Formula, Method, Remark, low-frequency dielectric constant
amorphous Si87Sr13 oxynitride with 38% N, ML-r2SCAN, a learned potential made the glass, 7.0
"Si-Zr-O-N glass (cation ratio Si:Zr = 98:2, N/(N+O) = 0.5)", ML-r2SCAN, a learned potential made the glass, 6.4
amorphous Y66N34 at 2.445 g/cm³, ML-r2SCAN, a learned potential made the glass, 17
"Ta–O glass (88 at.% Ta and 12 at.% O, ρ = 2.376 g/cm³)", ML-r2SCAN, a learned potential made the glass, 18
amorphous Sn62Ga34C4 oxide, ML-r2SCAN, a learned potential made the glass, 14
SiSrYOx glass (Si:Sr:Y = 61:32:7), ML-r2SCAN, a learned potential made the glass, 8
"zirconium hafnium tellurium oxide glass (Hf/(Zr+Hf+Te) = 0.16, Te/(Zr+Hf+Te) = 0.16)", ML-r2SCAN, a learned potential made the glass, 21
"B-Ca-Ba-O-N glass (cation ratio B:Ca:Ba = 42:30:28, N/(N+O) = 0.07)", ML-r2SCAN, a learned potential made the glass, 11
hafnium tellurium oxide glass (Hf0.83Te0.17O2), ML-r2SCAN, a learned potential made the glass, 18
amorphous Ta78Si11Ge11 oxide, ML-r2SCAN, a learned potential made the glass, 15
SiAlBNaOx glass (Si:Al:B:Na = 44:36:11:9), ML-r2SCAN, a learned potential made the glass, 5.3
TaGeOx glass (Ta:Ge = 73:27), ML-r2SCAN, a learned potential made the glass, 15
amorphous Si46La39Al15 oxide, ML-r2SCAN, a learned potential made the glass, 12
"Zr–Ge–Te glass (54 at.% Zr, 29 at.% Ge and 17 at.% Te)", ML-r2SCAN, a learned potential made the glass, 19
ZnInZrGaOx glass (Zn:In:Zr:Ga = 39:28:20:13), ML-r2SCAN, a learned potential made the glass, 16
"Si0.276N0.724:H glass (13 at.% H, ρ = 2.273 g/cm³)", ML-r2SCAN, a learned potential made the glass, 5.6
amorphous Ta67Hf17Si16 oxide, ML-r2SCAN, a learned potential made the glass, 15
Sn-doped In2O3 glass (17 cation % Sn), ML-r2SCAN, a learned potential made the glass, 16
amorphous Zr49Ta31Ba15Al5 oxide, ML-r2SCAN, a learned potential made the glass, 19
silicon sodium oxide glass (Na/(Si+Na) = 0.21), ML-r2SCAN, a learned potential made the glass, 4.9
amorphous In47As40Zn13 oxide, ML-r2SCAN, a learned potential made the glass, 13
Sb–Se glass (62 at.% Sb and 38 at.% Se), ML-r2SCAN, a learned potential made the glass, 39
"Si-Al-La-O-N glass (cation ratio Si:Al:La = 41:40:19, N/(N+O) = 0.47)", ML-r2SCAN, a learned potential made the glass, 12
silicon sodium oxide glass (Na/(Si+Na) = 0.07), ML-r2SCAN, a learned potential made the glass, 4.2